Approximate values: calculated results with some random noise added.

System: the complex formed by a Cu atom occupying a Ga lattice site and an O atom occupying an As lattice site in ZB AsGa; functional: approximate r²SCAN; minimum computed energy of the pair at 4.7 Å relative to the pair at its shortest separation (total charge -1): 0.7 eV.
For the minimum computed energy of the pair at 4.22 Å relative to the pair at its shortest separation (total charge -3) of the complex formed by a Mg atom occupying a Hf lattice site and a N atom occupying an O lattice site in HfO$_{2}$ (#29), approximate r²SCAN yields about -0.39 eV.
For the minimum computed energy of the pair at 3.23 Å relative to the pair at its shortest separation (total charge +1) of the complex formed by a Cd atom occupying a Ga lattice site and a F atom occupying a N lattice site in wurtzite GaN (#186), approximate r²SCAN yields 0.8 eV.
Entry for the complex formed by a Mg atom occupying an Al lattice site and a N atom occupying an O lattice site in theta-Al$_{2}$O$_{3}$: approximate r²SCAN minimum computed energy of the pair at 4.37 Å relative to the pair at its shortest separation (total charge -2) = -0.7 eV.
